# Neural-network predictions for materials that may not exist (not calculations)

Task: estimate the ML-RPBE result for the (110) surface of Be4TeO7 (space group F-43m).
Answer: RPBE ΔE_ads(*C) 4.34 eV

Q: What does ML-r2SCAN with HSE06's shift give for amorphous Zr₀.₄₄Bi₀.₃₈Nb₀.₁₈O₁.₉ (remark: a learned potential made the glass; this method failed a lab check)?
A: The estimated Tauc-plot optical bandgap is 3.78 eV.

Q: What does ML-r2SCAN+rVV10 with HSE06 band edges give for cubic ScNiBi(110) on top of AlLuAs₂(100) (P4̄m2) [zincblende (110)], fit 2?
A: The Ev(ScNiBi) - Ev(AlLuAs₂) is 1.02 eV.

Task: estimate the ML-r2SCAN result for a PtGe contact to ZnSe(001).
Answer: interfacial energy 1.06 J/m2

Q: What does ML-r2SCAN give for ErIn2Ga4 (space group Cmmm)?
A: The free-carrier plasma frequency is 6.10 eV.

Task: estimate the ML-PBEsol result for CdBeSe₂ (space group Pna2₁, #33).
Answer: bulk elastic modulus 64 GPa

Q: What does ML-HSE06 give for a (001) slab of BaCdTe₂ (space group Pnma, #62) (from the bulk band edges)?
A: The E_vac − E_VBM is 5.53 eV.

Task: estimate the ML-PBEsol+U result for CsRb₃Ba₄Fe₂Nb₆O₂₄ (space group R3m, #160).
Answer: low-frequency dielectric constant 116

Q: What does ML-r2SCAN+rVV10 give for P63/mmc Ru2B3(10-10) on P213 RhSi(110) (remark: this method failed a lab check)?
A: The work of separation is 3.30 J/m2.

Task: estimate the ML-r2SCAN result for ErBSe₃O₉ (space group P2₁/c, #14).
Answer: average electron effective mass 3.2 m₀

Q: What does ML-r2SCAN give for UFe₅Al₇ (space group Imm2, #44)?
A: The free-carrier plasma frequency is 2.60 eV.

Q: What does ML-r2SCAN+rVV10 give for monolayer SnS on TiN(100)?
A: The ideal work of separation (unrelaxed) is 0.74 J/m2.

Task: estimate the ML-r2SCAN+rVV10 with HSE06 band edges result for cubic CaS(100) on top of tetragonal CuGaS₂(101), fit 2.
Answer: Ev(CaS) - Ev(CuGaS₂) -0.65 eV

Task: estimate the ML-r2SCAN+rVV10 result for Ga2Te3 (space group C2/m).
Answer: mh 0.58 m₀

Q: What does ML-r2SCAN+rVV10 give for the trigonal CaMg₂N₂(0001)/B32 LiGa(111) interface (remark: this method failed a lab check)?
A: The work of separation is 1.06 J/m2.

Task: estimate the ML-r2SCAN+U result for Li₂IrF₅ (space group Immm, #71).
Answer: bulk elastic modulus 55 GPa

Q: What does ML-RPBE give for a (112̄2) slab of Ce₉O₂F₄ (space group P3̄c1, #165)?
A: The RPBE adsorption energy of CO is -2.17 eV.

Q: What does ML-HSE06 give for Ba₆N₃Br₂Cl (space group Pca2₁, #29)?
A: The estimated energy gap is 1.98 eV.

Task: estimate the ML-r2SCAN+rVV10 result for PbRuBr6 (space group C2/m).
Answer: average electron effective mass 6.3 m₀

Q: What does ML-HSE06 give for a vacancy on the chlorine sublattice in Zn₂(TeO₃)Cl₂ (space group Pccn, #56) (remark: further charges may be stable)?
A: The transition level ε(0/+1) measured from the VBM is 3.55 eV.

Q: What does ML-r2SCAN give for a (101) slab of CdAl₂Se₄ (space group I4̄, #82)?
A: The γ_surf is 0.56 J/m2.

Q: What does ML-r2SCAN give for CaYP₇O₂₀ (space group C2/c, #15)?
A: The G-modulus is 30.8 GPa.

Task: estimate the ML-r2SCAN result for SrSb₂O₆ (space group Pnma, #62).
Answer: low-frequency dielectric constant 11.0

Q: What does ML-HSE06 + SOC give for the junction between Ge₀.₇₅Si₀.₂₅ and Ge₀.₈₄₃₇₅Si₀.₁₅₆₂₅, pseudomorphic on GaAs(110) (remark: this method failed a lab check)?
A: The Ec(Si₀.₁₅₆₂₅Ge₀.₈₄₃₇₅) - Ec(Si₀.₂₅Ge₀.₇₅) is 0.02 eV.

Q: What does ML-r2SCAN give for the (110) surface of V3WRu2 (space group Cmmm)?
A: The work function is 4.12 eV.

Task: estimate the ML-HSE06 result for Ca₉Si₃Ge₂Pt₂Rh₂ (space group P6₃/mmc, #194).
Answer: estimated energy gap 0.00 eV

Q: What does ML-r2SCAN+rVV10 with HSE06 band edges give for the Nb₂CS₂–single-layer PdS₂ interface (remark: this method failed a lab check)?
A: The Schottky barrier Φn is 1.51 eV.

Q: What does an ML model of a dielectric-dependent hybrid + SOC give for the junction between PbTi₀.₇₅Zr₀.₂₅O₃ and SrTi₀.₂₅Sn₀.₇₅O₃, pseudomorphic on BiScO₃(001) (remark: this method failed a lab check)?
A: The Ec(SrSn₀.₇₅Ti₀.₂₅O₃) - Ec(PbZr₀.₂₅Ti₀.₇₅O₃) is 1.25 eV.

Task: estimate the ML-r2SCAN result for Zn₈Ga₆Al (space group R3̄, #148).
Answer: free-carrier plasma frequency 6.61 eV

Q: What does ML-r2SCAN give for Fe as a dilute alloying solute in fcc Au?
A: The E_sol relative to the pure solute element is 0.48 eV.

Q: What does ML-r2SCAN+rVV10 give for a (101̄0) slab of ZrSn₂Se₆ (space group P3̄1m, #162)?
A: The γ_surf is 0.38 J/m2.

Q: What does ML-r2SCAN give for CoNi₄BiSb₄ (space group Cmcm, #63)?
A: The estimated energy gap is 0.00 eV.